Calculated results with some random noise added

compound & space group & case & functional & remark & result \\
\hline
bulk 2H-WSe2 & - & mobile interstitial P with charge 0, unpaired electrons: 1 & approximate r2SCAN & - & migration enthalpy (within the (0 0 1) plane) 2.02 eV \\
SiO2 & P3221 & K in interstitial configuration in charge state +1, α-quartz & approximate HSE06 & - & migration barrier (along [0 0 1]) 0.06 eV \\
TiO2 & - & Br interstitial, q = -1, rutile & approximate HSE06 & In r2SCAN another form that isn't compact lies up to 0.2 eV below the one that the barrier counts from; The lowest form's or the saddle's largest moves, in the smaller cell and then in HSE06, add up to over 0.8 Å, so HSE06's value is less sure & migration energy (in all three dimensions) 1.88 eV \\
β-Ga2O3 & - & P atom at an interstitial site in charge state +3 & approximate HSE06 & - & diffusion barrier (along [0 1 0]) 2.28 eV \\
bixbyite Sc2O3 & - & interstitial Mo atoms, q = +2, unpaired electrons: 2 & approximate r2SCAN & - & diffusion barrier (in all three dimensions) 2.46 eV \\
LiTaO3 & - & Ca atom at an interstitial site, q = +2, rhombohedral & approximate r2SCAN & In r2SCAN the search met a form with two or more host atoms on other elements' sites, 3.2 eV under the path's top & migration barrier (in all three dimensions) 4.49 eV \\
GaP & - & interstitially diffusing Br [-1], zinc-blende & approximate r2SCAN & The lowest form's or the saddle's largest moves, in the smaller cell and then in HSE06, add up to over 0.8 Å, so HSE06's value is less sure & migration enthalpy (in all three dimensions) 0.98 eV \\
InGaZnO4 & P2/m & W migration by the interstitial mechanism, ordered crystalline, charge +6 & approximate r2SCAN & In r2SCAN a form with the displaced host atom further from the guest, or the host further rearranged, lies up to 2.0 eV below the lowest compact form & migration barrier (along [0 1 0]) 1.39 eV \\
fcc Ag & - & Pt_Ag + V_Ag complex & approximate r2SCAN & - & kinetic barrier to long-range diffusion (in all three dimensions) 1.26 eV \\
ZnS & F-43m & Li migration by the interstitial mechanism, zinc-blende, charge +1 & approximate r2SCAN & - & rate-limiting migration barrier (in all three dimensions) 0.32 eV \\
tetragonal SrTiO3 & - & +1 state of F atom at an interstitial site & approximate r2SCAN & r2SCAN's barrier changed by +0.56 eV from the smaller supercell to the larger, so it may not be converged in the cell's size; At the highest saddle the closed shell isn't the lowest electronic state & kinetic barrier to long-range diffusion (in all three dimensions) 2.76 eV \\
InP & - & Si interstitial [+2], zinc-blende & approximate HSE06 & - & long-range migration barrier (in all three dimensions) 1.62 eV \\
ZnSe & - & N_Se-V_Se pair [-1], zinc-blende & approximate HSE06 & - & migration barrier (in all three dimensions) 3.22 eV \\
AlN & - & interstitially diffusing Cr in charge state 0, wurtzite & approximate r2SCAN & At the highest saddle the closed shell isn't the lowest electronic state; If the spin changes on the way, to 4 unpaired electrons, the barrier in r2SCAN could be as low as 1.31 eV; If the spin changes on the way, to 4 unpaired electrons, the barrier in HSE06 could be as low as 1.23 eV; If the spin changes on the way, to 2 unpaired electrons, the barrier in r2SCAN in the smaller cell could be as low as 1.58 eV & migration barrier (within the (0 0 1) plane) 2.74 eV \\
ZrSiO4 & I41/amd & migration of interstitial ruthenium, zircon-type, charge +2 & approximate r2SCAN & At the highest saddle the closed shell isn't the lowest electronic state; If the spin changes on the way, to 2 unpaired electrons, the barrier in r2SCAN could be as low as 1.82 eV; If the spin changes on the way, to 2 unpaired electrons, the barrier in HSE06 could be as low as 1.93 eV & migration barrier (along [0 0 1]) 2.34 eV \\
BN & - & S_int carrying total charge +2, zinc-blende, unpaired electrons: 2 & approximate r2SCAN & If the spin changes on the way, to 0 unpaired electrons, the barrier in r2SCAN could be as low as 4.10 eV; If the spin changes on the way, to 0 unpaired electrons, the barrier in HSE06 could be as low as 4.08 eV & energy barrier for diffusion (excluding formation) (in all three dimensions) 4.74 eV \\